These calculated values have been blurred a little, so none is exact

With approximate HSE06, we obtain for hafnium replacing a gallium atom paired with nitrogen on the oxygen site in monoclinic Ga2O3 a E_C − ε(+1/0) of 2.89 eV.
With approximate HSE06, we obtain for diffusing Ni interstitials, q = 0 in bulk 2H-WS2 a migration barrier (within the (0 0 1) plane) of 1.68 eV.
With approximate r2SCAN, we obtain for interstitial Ar atoms, q = 0 in ZnSe (zinc-blende) a long-range migration barrier (in all three dimensions) of 1.26 eV.
With approximate HSE06, we obtain for iron replacing a gallium atom beside beryllium at a gallium site in wurtzite GaN an energy gain upon Be_Ga(0) + Fe_Ga(0) → Be_Ga–Fe_Ga(0) of 0.67 eV.
With approximate HSE06, we obtain for the 1NN complex of C substituting for O with N at a site normally held by O in Hf0.5Zr0.5O2 in hafnia's polar orthorhombic form, with Hf and Zr in alternate (001) planes (remark: the host may rearrange around C_O(+4); a level of C_O–N_O may be missing) a binding energy associated with C_O(+4) + N_O(-1) → C_O–N_O(+3) of 2.25 eV.
With approximate HSE06, we obtain for substitutional S on the C site immediately neighbouring one B atom in place of a host C atom in 4H-SiC a binding energy (positive if they attract) (Fermi level at mid-gap) of 1.13 eV.
With approximate HSE06, we obtain for the Cl_O-H_i pair in alpha-Al2O3 (R-3c) (remark: a lower state of Cl_O–H_i(+3) may be missing) a thermodynamic +3/+2 level above the valence band of 0.43 eV.
With approximate HSE06, we obtain for the Al_Hf-Li_i complex in monoclinic HfO2 a binding energy for Al_Hf(-1) + Li_i(+1) → Al_Hf–Li_i(0) of 1.07 eV.
Calculations on hafnium replacing a silicon atom paired with phosphorus substituting for silicon in β-Si3N4 with approximate HSE06 yield an energy gain upon Hf_Si(0) + P_Si(+1) → Hf_Si–P_Si(+1) of 0.02 eV.
With approximate HSE06, we obtain for a complex of molybdenum in place of one tungsten atom and the tungsten vacancy in 2H-WSe2 (P63/mmc) a pair binding energy (Mo_W(0) + v_W(-1) → Mo_W–v_W(-1)) of 0.02 eV.
Calculations on a complex of one C atom in place of a host N atom and the Be-on-B substitution at nearest-neighbour separation in bulk hexagonal BN with approximate HSE06 yield a E_B (neutral) of 0.79 eV.
Calculations on the Hf_Si-V_O complex in α-quartz SiO2 with approximate HSE06 yield a binding energy (attraction positive) for Hf_Si(0) + v_O(0) → Hf_Si–v_O(0) of -0.14 eV.
Calculations on a Ni atom at an interstitial site beside Ga in place of one Si atom in diamond cubic Si with approximate HSE06 (remark: at or just beyond a band edge in HSE06) yield a transition level above valence band (+1/0) of 0.1 eV.
With approximate HSE06, we obtain for N on the P site next to a N_P substitution in zinc-blende GaP (F-43m) a charge-neutral pair binding energy of -0.73 eV.
Calculations on phosphorus on the silicon site paired with phosphorus replacing a silicon atom in SiGe, ordered as zinc blende (the real alloy is random) with approximate HSE06 (remark: P_Si–P_Si(0) can rearrange into a lower defect; P_Si–P_Si can rearrange into a lower defect; at or just beyond a band edge in HSE06) yield a +1/0 level below the conduction band minimum of -0.24 eV.
With approximate HSE06, we obtain for a complex of F at an interstitial site and a vacancy on the In sublattice at nearest-neighbour separation in bixbyite In2O3 (remark: v_In–F_i(-2) can rearrange into a lower defect; the host may rearrange around v_In–F_i(-2); v_In–F_i(-4) may not be converged; v_In–F_i can rearrange into a lower defect; at or just beyond a band edge in HSE06) a -2/-4 level, VBM-referenced of 2.34 eV.
With approximate r2SCAN, we obtain for the -1 state of F on interstitial sites in GeO2 (P3121) (α-quartz) a migration barrier (along [0 0 1]) of 0.01 eV.
With approximate HSE06, we obtain for Ge substituting for Zr in the first coordination shell of Sr at a site normally held by Zr in monoclinic ZrO2 (remark: the host may rearrange around Ge_Zr–Sr_Zr(0)) a 0/-2 thermodynamic level (from VBM) of 1.69 eV.
Calculations on mobile interstitial He, q = 0 in germanium with approximate HSE06 yield a migration barrier (in all three dimensions) of 0.87 eV.
Calculations on an aluminum atom occupying an yttrium site paired with an O_i interstitial in bixbyite Y2O3 with approximate HSE06 yield a Fermi-level-dependent binding energy at mid-gap of 0.62 eV.
With approximate HSE06, we obtain for F in place of one O atom next to a vacancy on the O site in HfSiO4 (I41/amd) an energy of the -2/-3 transition above the valence band top of 6.73 eV.
With approximate HSE06, we obtain for substitutional S on the N sublattice next to interstitial N in wurtzite AlN a neutral complex dissociation energy of 2.81 eV.
Calculations on Au migration by the interstitial mechanism in GaSb (F-43m) (zinc-blende, charge +1) with approximate r2SCAN yield a migration energy (in all three dimensions) of 0.78 eV.
With approximate HSE06, we obtain for Ag in place of one Zn atom paired with substitutional Na on the Zn sublattice in wurtzite ZnO (P63mc) (remark: a level of Na_Zn may be missing) a binding energy (positive if they attract) (Ag_Zn(+1) + Na_Zn(-1) → Ag_Zn–Na_Zn(0)) of 0.71 eV.